Estimates for ideal, clean interfaces

With ML-estimated r2SCAN+rVV10, we obtain for Pm-3m HfRu(100) on Pm-3m ZrRh3(100) an interfacial work of separation of 5.73 J m⁻². Calculations on cubic SrS(100) with a cubic BaSnO3(100) overlayer with ML-estimated r2SCAN+rVV10 yield an interfacial work of separation of 2.33 J m⁻². Calculations on orthorhombic Pb3O4(110) with an α-W(110) overlayer with ML-estimated r2SCAN+rVV10 (remark: this method failed a lab check: work of separation) yield an interfacial work of separation of 2.4 J m⁻². With ML-estimated r2SCAN+rVV10, we obtain for C15 LuIr2(111) with an α-Ta(111) overlayer an interfacial work of separation of 5.32 J m⁻². Calculations on cubic LiI(111) with a cubic CdSe(111)A overlayer with ML-estimated r2SCAN+rVV10 yield an interfacial work of separation of 0.58 J m⁻². With ML-estimated r2SCAN+rVV10, we obtain for Fm-3m Co2MnSi(110) on R-3m KYS2(10-14) (remark: this method failed a lab check: work of separation) an interfacial work of separation of 1 J m⁻². Calculations on cubic Si(100) with a NaCl-type HoAs(100) overlayer with ML-estimated r2SCAN+rVV10 (remark: this method failed a lab check: work of separation) yield an interfacial work of separation of 1.37 J m⁻². With ML-estimated r2SCAN+rVV10, we obtain for perovskite KMgH3(110) with a cubic BaSnO3(100) overlayer an interfacial work of separation of 1.27 J m⁻². Calculations on orthorhombic LaScO3(001) with a half-Heusler LiZnN(110) overlayer with ML-estimated r2SCAN+rVV10 yield an interfacial work of separation of 2.19 J m⁻². Calculations on orthorhombic RbO(001) with an orthorhombic LaYO3(001) overlayer with ML-estimated r2SCAN+rVV10 yield an interfacial work of separation of 0.3 J m⁻². With ML-estimated r2SCAN+rVV10, we obtain for SiC(111)B [F-43m] with a hexagonal Pm(0001) overlayer (remark: this method failed a lab check: work of separation) an interfacial work of separation of 4.13 J m⁻². Calculations on tetragonal Zr9S2(001) with a tetragonal Mo5Ge3(100) overlayer with ML-estimated r2SCAN+rVV10 yield an interfacial work of separation of 3.92 J m⁻².